Estimates for ideal, clean interfaces

According to estimated r2SCAN+rVV10, an YIr2(110)/Cu2ZnSnS4(100) junction (remark: this method failed a lab check: work of separation) has a W_sep of 2.22 J/m².
At the estimated r2SCAN+rVV10 level, Pm-3m TmIn3(111) on Pnnm CaBr2(010) (remark: this method failed a lab check: work of separation) shows a W_sep of 0.42 J/m².
According to estimated r2SCAN+rVV10, R-3c Al2O3(01-12) on Pnma YCrO3(110) has a W_sep of 2.18 J/m².
According to estimated r2SCAN+rVV10, Pb(111) on TiSi2(010) (C54 structure) (remark: this method has passed no lab check, and failed one on pairs that react) has a W_sep of 1.26 J/m².
At the estimated r2SCAN+rVV10 level, a ScTe(10-13)/SrF2(111) junction (remark: this method failed a lab check: work of separation) shows a W_sep of 0.79 J/m².
At the estimated r2SCAN+rVV10 level, a ZrPtGe(100)/Cr3C2(001) junction shows a W_sep of 4.07 J/m².
According to estimated r2SCAN+rVV10, P63/mmc Co(10-10) on P63mc InN(10-10) (remark: this method failed a lab check: work of separation) has a W_sep of 2.29 J/m².
According to estimated r2SCAN+rVV10, a film of Sr(111) on LiYF4(112) (remark: this method failed a lab check: a work of adhesion's change between two substrates) has a W_sep of 0.51 J/m².
At the estimated r2SCAN+rVV10 level, P4/nmm LaCuOSe(102) on Pnma SrHfO3(001) shows a W_sep of 1.1 J/m².
At the estimated r2SCAN+rVV10 level, a Fe(110)/GaP(110) junction (remark: this method failed a lab check: work of separation) shows a W_sep of 2.49 J/m².
According to estimated r2SCAN+rVV10, a film of TiN(001) on ZrSi(210) (remark: this method has passed no lab check, and failed one on pairs that react) has a W_sep of 1.72 J/m².
According to estimated r2SCAN+rVV10, Pm-3m RuAl(111) on R-3 MgPSe3(0001) (remark: this method failed a lab check: work of separation) has a W_sep of 2.47 J/m².
At the estimated r2SCAN+rVV10 level, Pnma Pd3B(001) on P-43m Cu3NbSe4(110) (remark: this method failed a lab check: work of separation) shows a W_sep of 1.32 J/m².
At the estimated r2SCAN+rVV10 level, a MgAg(111)/InI(111) junction (remark: this method failed a lab check: work of separation) shows a W_sep of 0.84 J/m².
According to estimated r2SCAN+rVV10, a NdGa2(10-11)/Al(100) junction has a W_sep of 2 J/m².
According to estimated r2SCAN+rVV10, a LaPt2(110)/CuGaSe2(110) junction (remark: this method failed a lab check: work of separation) has a W_sep of 1.94 J/m².
At the estimated r2SCAN+rVV10 level, I-42d SiO2(100) on R-3m SrZrN2(10-14) shows a W_sep of 1.79 J/m².
According to estimated r2SCAN+rVV10, a TaIr3(100)/Zr3Ge(100) junction has a W_sep of 5.19 J/m².
According to estimated r2SCAN+rVV10, a ZnP2(001)/AlN(10-10) junction has a W_sep of 1.67 J/m².
According to estimated r2SCAN+rVV10, a Ta2C(0001)/Mo2B(101) junction has a W_sep of 5.67 J/m².
At the estimated r2SCAN+rVV10 level, P-3m1 SiTe2(0001) on Pnma PdSi(111) shows a W_sep of 1.19 J/m².
At the estimated r2SCAN+rVV10 level, a hexagonal Co(10-10)/Nb4O5(100) junction shows a W_sep of 3.7 J/m².
At the estimated r2SCAN+rVV10 level, P6/mmm LaGa2(0001) on P63mc CdSe(0001)A (remark: this method failed a lab check: work of separation) shows a W_sep of 1.8 J/m².
According to estimated r2SCAN+rVV10, a PtSb(10-11)/AgLaOS(001) junction (remark: this method failed a lab check: work of separation) has a W_sep of 1.58 J/m².
At the estimated r2SCAN+rVV10 level, a film of Y(0001) on diamond-structured C(110) (remark: this method failed its lab check) shows a W_sep of 4.72 J/m².
According to estimated r2SCAN+rVV10, a MnAs(10-11)/Zr3AlN(001) junction has a W_sep of 2.82 J/m².
According to estimated r2SCAN+rVV10, Fm-3m CoSi2(110) on I-42d AgInTe2(110) (remark: this method failed a lab check: work of separation) has a W_sep of 1.31 J/m².
According to estimated r2SCAN+rVV10, Fd-3m ZrW2(110) on Fm-3m Cs2PbCl6(100) (remark: this method failed a lab check: work of separation) has a W_sep of 0.87 J/m².
At the estimated r2SCAN+rVV10 level, a film of La(001) on B-terminated Ta2B(001) (remark: this method has passed no lab check, and failed one on pairs that react) shows a W_sep of 2.79 J/m².
At the estimated r2SCAN+rVV10 level, a KLaO2(10-14)/CuInS2(110) junction shows a W_sep of 0.75 J/m².
According to estimated r2SCAN+rVV10, a Cu3VS4(110)/CdP2(100) junction has a W_sep of 0.83 J/m².
According to estimated r2SCAN+rVV10, a GdSb(100)/Sn(100) junction has a W_sep of 1.06 J/m².